Estimated by a model fitted to DFT

* zinc-blende CdTe in F-43m, Na_Cd-K_i complex: estimated HSE06 Fermi-level-dependent binding energy at mid-gap 0.47 eV
* wurtzite GaN, beryllium atom occupying a gallium site next to tantalum substituting for gallium: surrogate HSE06 association energy for Be_Ga(-1) + Ta_Ga(+2) → Be_Ga–Ta_Ga(+1) 1.09 eV